Estimates, from a fitted model

Each compound, then its ML-estimated band gap [electron volts]
CsErCdSe3 2.53
LiTmO$_{2}$ 6.18
Yb$_{4}$Ga$_{2}$Hg$_{10}$Se$_{19}$ 1.25
HgICl 3.11
Sr$_{0.18}$Ca$_{2.82}$Al$_{2}$As$_{4}$ 1.54
Sn$_{2}$BiO$_{0.71}$Se$_{1.29}$I$_{3}$ 1.35
Ir$_{2}$SeI$_{2}$O$_{11}$ 2.35
SnCl$_{1.6}$F$_{0.4}$ 3.95
Zn$_{0.9}$Mo$_{0.1}$S 2.96
K$_{2}$CaGeO$_{4}$ 4.77
Cr$_{2}$WO$_{5}$ 1.69
MgCu$_{2}$CO$_{4}$ 3.37
BaCaAl$_{0.04}$Ga$_{3.96}$O$_{8}$ 4.81
RbPb$_{2}$I$_{5}$ (I4/mcm, no. 140) 2.47
Li$_{0.084}$Na$_{0.616}$Ba$_{0.16}$Nb$_{0.84}$Ti$_{0.3}$O$_{3}$ (Pm$\bar{3}$m, no. 221) 3.23
Si2H6Se0.9Te0.1 4.25